Compound, Space group, System, Theory, Remark, Result
Ca₂SSe₂Zn, Cmc2₁, selenium vacancy (V_Se), ML-r2SCAN with HSE06 band edges, further charges may be stable, (0/-) defect level below the bottom of the conduction band 0.12 eV
Ba₉Sb₂Sc₃Si₃Sn, Immm, -, ML-r2SCAN+rVV10, -, width of the hyperbolic frequency range 0.000 eV
Cu₁₂O₃₇Si₁₂, P1, -, ML-r2SCAN+U, -, zero-point energy (ZPE) 87 meV per atom
Ag₄IrLa₃Mg₃Os, P2₁/m, -, ML-r2SCAN, -, reflectance at a wavelength of 450 nm 52.9 %